V(110) on BaF2(111) (fluorite structure) / ML-r²SCAN+rVV10 (remark: this method failed a lab check) / contact angle 137 degrees
platinum(001)–dititanium nitride (101) interface / ML-r²SCAN+rVV10 (remark: this method failed a lab check) / contact angle 23 degrees